Values estimated by a neural network for real and hypothetical materials (not first-principles results).

When RhScSr3O6 (space group R-3c) is calculated with ML-r2SCAN+U, the electron mass m* in the basal (ab) plane is 8.0 m₀.
When Cu3Al2GdSe3O3 (space group R-3m) is calculated with ML-r2SCAN meta-GGA, the electron mass m* in the basal (ab) plane is 0.48 m₀.
We ran ML-r2SCAN+rVV10 on MgGa2Se4 (space group I-42m) and found that its electron mass m* in the basal (ab) plane is 0.172 m₀.
When NaCaSeF (space group P4/nmm) is calculated with ML-r2SCAN meta-GGA, the electron mass m* in the basal (ab) plane is 0.38 m₀.
We ran ML-r2SCAN meta-GGA on Tl3CoZn2F9 (space group P-3m1) and found that its electron mass m* in the basal (ab) plane is 4.6 m₀.
When TlBa2KSe8 (space group P4/nbm) is calculated with ML-r2SCAN+rVV10, the electron mass m* in the basal (ab) plane is 0.53 m₀.
When BeAl2Te4 (space group I-4) is calculated with ML-r2SCAN+rVV10, the electron mass m* in the basal (ab) plane is 0.37 m₀.
We ran ML-r2SCAN meta-GGA on Mn2AgNaO8 (space group P-3m1) and found that its electron mass m* in the basal (ab) plane is 2.67 m₀.
We ran ML-r2SCAN meta-GGA on Na6SiGeF14 (space group P4/mbm) and found that its electron mass m* in the basal (ab) plane is 0.65 m₀.
When CeCu2NpO2S2 (space group P4mm) is calculated with ML-r2SCAN meta-GGA, the electron mass m* in the basal (ab) plane is 0.94 m₀.
When PtCdBr6 (space group P-31m) is calculated with ML-r2SCAN+rVV10, the electron mass m* in the basal (ab) plane is 3.4 m₀.
When K2SeI4Cl2 (space group I4/mmm) is calculated with ML-r2SCAN+rVV10, the electron mass m* in the basal (ab) plane is 0.30 m₀.
When In4ZnMgS8 (space group P-4) is calculated with ML-r2SCAN meta-GGA, the electron mass m* in the basal (ab) plane is 0.236 m₀.
When LaCsSe2 (space group R-3m) is calculated with ML-r2SCAN+rVV10, the electron mass m* in the basal (ab) plane is 0.54 m₀.
When thallium(III) oxide fluoride (TlOF) (space group P41212) is calculated with ML-r2SCAN meta-GGA, the electron mass m* in the basal (ab) plane is 0.264 m₀.
We ran ML-r2SCAN+U on CrMnKF6 (space group P-31c) and found that its electron mass m* in the basal (ab) plane is 23.7 m₀.